Compound  Functional  Remark  Predicted Tauc gap [eV]
silicon indium oxide glass (In/(Si+In) = 0.38)  ML-r2SCAN with HSE06's shift  a learned potential made the glass; this method failed a lab check  3.96
amorphous Al oxynitride with 59% N  ML-r2SCAN with HSE06's shift  a learned potential made the glass; this method failed a lab check  4.01
amorphous Ti34Hf3Te63  ML-r2SCAN with HSE06's shift  a learned potential made the glass; this method failed a lab check  1.33
amorphous Si90Ca10 oxynitride with 28% N  ML-r2SCAN with HSE06's shift  a learned potential made the glass; this method failed a lab check  5.55
germanium yttrium tantalum lanthanum oxide glass (Y/(Ge+Y+Ta+La) = 0.23, Ta/(Ge+Y+Ta+La) = 0.11, La/(Ge+Y+Ta+La) = 0.08)  ML-r2SCAN with HSE06's shift  a learned potential made the glass; this method failed a lab check  4.96
Se-Ge glass (41 at.% Ge, balance Se)  ML-r2SCAN with HSE06's shift  a learned potential made the glass; this method failed a lab check  1.28
amorphous Si34Al16Te50  ML-r2SCAN with HSE06's shift  a learned potential made the glass; this method failed a lab check  1.28
amorphous B67Hf33 oxynitride with 33% N  ML-r2SCAN with HSE06's shift  a learned potential made the glass; this method failed a lab check  4.35
S-Si glass (47 at.% Si, balance S)  ML-r2SCAN with HSE06's shift  a learned potential made the glass; this method failed a lab check  2.42
Se-Si-Te glass (31 at.% Si and 22 at.% Te, balance Se)  ML-r2SCAN with HSE06's shift  a learned potential made the glass; this method failed a lab check  1.80
amorphous SrO/SiO2-doped HfO2 (16 mol% SrO and 8 mol% SiO2)  ML-r2SCAN with HSE06's shift  a learned potential made the glass; this method failed a lab check  5.61
Se-Te-S-As glass (22 at.% Te, 18 at.% S and 15 at.% As, balance Se)  ML-r2SCAN with HSE06's shift  a learned potential made the glass; this method failed a lab check  1.09
amorphous Y55Al45 oxynitride with 39% N  ML-r2SCAN with HSE06's shift  a learned potential made the glass; this method failed a lab check  3.75
hafnium tungsten aluminum boron oxide glass (W/(Hf+W+Al+B) = 0.2, Al/(Hf+W+Al+B) = 0.11, B/(Hf+W+Al+B) = 0.09)  ML-r2SCAN with HSE06's shift  a learned potential made the glass; this method failed a lab check  4.22
aluminum germanium oxide glass (Ge/(Al+Ge) = 0.29)  ML-r2SCAN with HSE06's shift  a learned potential made the glass; this method failed a lab check  4.69
Se-P-Co glass (35 at.% P and 22 at.% Co, balance Se)  ML-r2SCAN with HSE06's shift  a learned potential made the glass; this method failed a lab check  1.58
zirconium zinc titanium oxide glass (Zn/(Zr+Zn+Ti) = 0.33, Ti/(Zr+Zn+Ti) = 0.19)  ML-r2SCAN with HSE06's shift  a learned potential made the glass; this method failed a lab check  4.39
tantalum titanium hafnium germanium oxide glass (Ti/(Ta+Ti+Hf+Ge) = 0.15, Hf/(Ta+Ti+Hf+Ge) = 0.07, Ge/(Ta+Ti+Hf+Ge) = 0.07)  ML-r2SCAN with HSE06's shift  a learned potential made the glass; this method failed a lab check  4.50
amorphous Hf41Nb40Al11Mg8 oxide  ML-r2SCAN with HSE06's shift  a learned potential made the glass; this method failed a lab check  4.37
amorphous Si52Ta25K14Mg9 oxide  ML-r2SCAN with HSE06's shift  a learned potential made the glass; this method failed a lab check  5.22
amorphous Ga25Se35Te40  ML-r2SCAN with HSE06's shift  a learned potential made the glass; this method failed a lab check  0.83
zirconium aluminum titanium silicon oxide glass (Al/(Zr+Al+Ti+Si) = 0.28, Ti/(Zr+Al+Ti+Si) = 0.2, Si/(Zr+Al+Ti+Si) = 0.17)  ML-r2SCAN with HSE06's shift  a learned potential made the glass; this method failed a lab check  4.47
amorphous Zn27Se44Te29  ML-r2SCAN with HSE06's shift  a learned potential made the glass; this method failed a lab check  1.03
amorphous Sc78Si17Ti5 oxide  ML-r2SCAN with HSE06's shift  a learned potential made the glass; this method failed a lab check  4.90